Surrogate-model predictions

- film of Zr3AlN (001) on VB (010): ML-r²SCAN+rVV10 work of separation W_sep 4.13 J m-2
- film of CsO (010) on CaO2H2 (0001): ML-r²SCAN+rVV10 work of separation W_sep 0.35 J m-2
- Pm-3m HfRu(110) on Cmcm Pd3Te2(010): ML-r²SCAN+rVV10 work of separation W_sep 3.05 J m-2
- Pm-3m NbRh3(100) on Fm-3m LiCl(100): ML-r²SCAN+rVV10 (remark: this method failed a lab check: work of separation) work of separation W_sep 0.74 J m-2
- I4/mmm TiAl3(112) on Pnma Pt2Ge3(100): ML-r²SCAN+rVV10 work of separation W_sep 2.89 J m-2
- film of KO (010) on CdZnTe2 (100) [zincblende (110)]: ML-r²SCAN+rVV10 work of separation W_sep 0.32 J m-2
- film of CuMnAs (100) on MgS (100): ML-r²SCAN+rVV10 (remark: this method failed a lab check: work of separation) work of separation W_sep 0.62 J m-2
- film of FePd (001) on CaZrO3 (100): ML-r²SCAN+rVV10 (remark: this method failed a lab check: work of separation) work of separation W_sep 1.99 J m-2
- film of ScPt (110) on Rb2S (110): ML-r²SCAN+rVV10 (remark: this method failed a lab check: work of separation) work of separation W_sep 0.88 J m-2
- Zr (0001) on top of TiB (101): ML-r²SCAN+rVV10 (remark: this method has passed no lab check, and failed one on pairs that react) work of separation W_sep 4.79 J m-2
- I41md TaAs(101) on Fm-3m Pt(110): ML-r²SCAN+rVV10 work of separation W_sep 4.05 J m-2
- film of InS (010) on BaTe3 (100): ML-r²SCAN+rVV10 work of separation W_sep 0.6 J m-2
- R-3m B6O(10-11) on Pnnm FeAs2(010): ML-r²SCAN+rVV10 work of separation W_sep 2.78 J m-2
- Fm-3m Au(100) on Fm-3m AgBr(111): ML-r²SCAN+rVV10 (remark: this method failed a lab check: work of separation) work of separation W_sep 1.09 J m-2
- Fm-3m PbSe(111) on Fm-3m SrSe(100): ML-r²SCAN+rVV10 work of separation W_sep 0.34 J m-2
- film of Ti5Si3 (10-11) on TiTc (110): ML-r²SCAN+rVV10 work of separation W_sep 4.15 J m-2
- film of Mg (10-11) on Ni2B (101): ML-r²SCAN+rVV10 work of separation W_sep 2.98 J m-2
- I4/mmm TaNi2(112) on Fm-3m CoSi2(110): ML-r²SCAN+rVV10 work of separation W_sep 4.19 J m-2
- film of Bi2Ir2O7 (111) on BaTiF6 (11-20): ML-r²SCAN+rVV10 (remark: this method failed a lab check: work of separation) work of separation W_sep 0.91 J m-2
- film of Pd (111) on V3Ge (110): ML-r²SCAN+rVV10 work of separation W_sep 5.14 J m-2
- film of tetragonal ZrO2 (100) on TiNiSn (110): ML-r²SCAN+rVV10 work of separation W_sep 1.86 J m-2
- film of TmAu (100) on Cd (10-11): ML-r²SCAN+rVV10 work of separation W_sep 2.21 J m-2
- film of Bi2Ir2O7 (100) on SnO (001): ML-r²SCAN+rVV10 (remark: this method failed a lab check: work of separation) work of separation W_sep 0.61 J m-2
- film of Cu3Al (001) on Ta2C (10-10): ML-r²SCAN+rVV10 work of separation W_sep 4.2 J m-2